Estimated by a model fitted to DFT

With ML-r²SCAN+rVV10, we obtain for NdHg (110)/ZrSi2 (010) an interfacial work of separation of 2.6 J m⁻². Calculations on Ta3S2 (010)/KAuO2 (011) with ML-r²SCAN+rVV10 (remark: this method failed a lab check: work of separation) yield an interfacial work of separation of 0.4 J m⁻². Calculations on ScNiBi (110)/CaPtO3 (110) with ML-r²SCAN+rVV10 yield an interfacial work of separation of 3.8 J m⁻². Calculations on HfB2 (0001)/SnSe (100) [Pnma] with ML-r²SCAN+rVV10 (remark: this method failed a lab check: work of separation) yield an interfacial work of separation of 2.5 J m⁻². With ML-r²SCAN+rVV10, we obtain for Pnma CuSbS2(001) on Fm-3m PbF2(111) an interfacial work of separation of 0.4 J m⁻². With ML-r²SCAN+rVV10, we obtain for monoclinic MoO2 (100)/Ti3Al (10-10) an interfacial work of separation of 3.9 J m⁻². With ML-r²SCAN+rVV10, we obtain for LaNi2 (111)/Ca4As2O (103) (remark: this method failed a lab check: work of separation) an interfacial work of separation of 1.6 J m⁻². Calculations on TiGa3 (112)/Bi2Te2Se (0001) with ML-r²SCAN+rVV10 (remark: this method failed a lab check: work of separation) yield an interfacial work of separation of 0.7 J m⁻². Calculations on TaP (001)/CsF (100) with ML-r²SCAN+rVV10 (remark: this method failed a lab check: work of separation) yield an interfacial work of separation of 1 J m⁻². Calculations on R32 Ni3Se2(01-12) on P4/mmm MnPd(001) with ML-r²SCAN+rVV10 yield an interfacial work of separation of 2.7 J m⁻². With ML-r²SCAN+rVV10, we obtain for Ba3SnO (100)/LaN (100) (remark: this method failed a lab check: work of separation) an interfacial work of separation of 1.2 J m⁻². Calculations on MgAg (110)/CuGaSe2 (101) with ML-r²SCAN+rVV10 (remark: this method failed a lab check: work of separation) yield an interfacial work of separation of 1.1 J m⁻². With ML-r²SCAN+rVV10, we obtain for ZnCr2O4 (100)/MgRh2O4 (100) an interfacial work of separation of 5.2 J m⁻². Calculations on RuAl (110)/FeAl3Si2 (110) with ML-r²SCAN+rVV10 yield an interfacial work of separation of 3.8 J m⁻². Calculations on Zr (10-10)/Ta (110) with ML-r²SCAN+rVV10 yield an interfacial work of separation of 4.2 J m⁻². With ML-r²SCAN+rVV10, we obtain for BiSe2 (10-1)/CaAgP (10-10) an interfacial work of separation of 1.8 J m⁻². With ML-r²SCAN+rVV10, we obtain for F-43m ScAuSn(100) on F-43m BP(100) an interfacial work of separation of 2.1 J m⁻². Calculations on LaCuO3 (01-12)/perovskite CaSnO3 (010) with ML-r²SCAN+rVV10 (remark: this method failed a lab check: work of separation) yield an interfacial work of separation of 3.1 J m⁻². Calculations on Cu3Al (100)/α-W (111) with ML-r²SCAN+rVV10 yield an interfacial work of separation of 3.8 J m⁻². Calculations on the NiSi2 (111)–CoAl (110) interface with ML-r²SCAN+rVV10 (remark: this method has passed no lab check, and failed one on pairs that react) yield an interfacial work of separation of 3.1 J m⁻². With ML-r²SCAN+rVV10, we obtain for Ba3In2O6 (001)/LiI (100) an interfacial work of separation of 0.9 J m⁻². With ML-r²SCAN+rVV10, we obtain for the WO3 (010)–NiAl (110) interface (remark: this method failed a lab check: a work of adhesion's change between two substrates) an interfacial work of separation of 1.3 J m⁻². With ML-r²SCAN+rVV10, we obtain for FeB (110)/ScAl3 (100) an interfacial work of separation of 2.8 J m⁻². With ML-r²SCAN+rVV10, we obtain for R-3c ScBO3(10-11) on R-3c Ga2O3(01-12) an interfacial work of separation of 1.3 J m⁻².